PbSnO₃/YScO₃ heterojunction, (001) orientation, at the in-plane lattice constant of Y₀.₅Bi₀.₅ScO₃ / an ML model of a dielectric-dependent hybrid with spin–orbit coupling (remark: this method failed a lab check) / electron barrier from the first layer into the second 3.02 eV
β-(AlₓGa₁₋ₓ)₂O₃ (x = 0.75)/β-AlₓIn₁₋ₓGaO₃ (x = 0.75) heterojunction, (010) orientation, at the in-plane lattice constant of β-Al₀.₇₅Ga₁.₂₅O₃ / an ML model of a dielectric-dependent hybrid with spin–orbit coupling (remark: this method failed a lab check) / electron barrier from the first layer into the second -1.05 eV
CaZrO₃/KTaO₃ heterojunction, (001) orientation, at the in-plane lattice constant of LaAlO₃ / an ML model of a dielectric-dependent hybrid with spin–orbit coupling (remark: this method failed a lab check) / electron barrier from the first layer into the second -2.23 eV
BaHf0.25Ti0.75O3/Y0.5Bi0.5ScO3 on LaScO3(001) / an ML model of a dielectric-dependent hybrid with spin–orbit coupling (remark: this method failed a lab check) / electron barrier from the first layer into the second 1.53 eV
BaSnO₃/LaScO₃ heterojunction, (001) orientation, at the in-plane lattice constant of BaTiO₃ / an ML model of a dielectric-dependent hybrid with spin–orbit coupling (remark: this method failed a lab check) / electron barrier from the first layer into the second 3.33 eV
NaTaO₃/BaₓPb₁₋ₓSnO₃ (x = 0.5) heterojunction, (001) orientation, at the in-plane lattice constant of BaSnO₃ / an ML model of a dielectric-dependent hybrid with spin–orbit coupling (remark: this method failed a lab check) / electron barrier from the first layer into the second -0.81 eV
AgTaO₃/PbSnₓTi₁₋ₓO₃ (x = 0.25) heterojunction, (001) orientation, at the in-plane lattice constant of AgTa₀.₂₅Sb₀.₇₅O₃ / an ML model of a dielectric-dependent hybrid with spin–orbit coupling (remark: this method failed a lab check) / electron barrier from the first layer into the second -0.33 eV
PbHf0.25Ti0.75O3/PbTi0.5Ge0.5O3 on PbTiO3(001) / an ML model of a dielectric-dependent hybrid with spin–orbit coupling (remark: this method failed a lab check) / electron barrier from the first layer into the second 0.68 eV
AgNbO₃/BaₓPb₁₋ₓHfO₃ (x = 0.5) heterojunction, (001) orientation, at the in-plane lattice constant of AgNbO₃ / an ML model of a dielectric-dependent hybrid with spin–orbit coupling (remark: this method failed a lab check) / electron barrier from the first layer into the second 1.51 eV
KNbO3/Ba0.5Pb0.5TiO3 on KNb0.75Sb0.25O3(001) / an ML model of a dielectric-dependent hybrid with spin–orbit coupling (remark: this method failed a lab check) / electron barrier from the first layer into the second 0.41 eV
SrTiO₃/BaZrO₃ heterojunction, (001) orientation, at the in-plane lattice constant of KNbO₃ / an ML model of a dielectric-dependent hybrid with spin–orbit coupling (remark: this method failed a lab check) / electron barrier from the first layer into the second 1.28 eV
YInO₃/CaₓPb₁₋ₓSnO₃ (x = 0.5) heterojunction, (001) orientation, at the in-plane lattice constant of CaTiO₃ / an ML model of a dielectric-dependent hybrid with spin–orbit coupling (remark: this method failed a lab check) / electron barrier from the first layer into the second -0.93 eV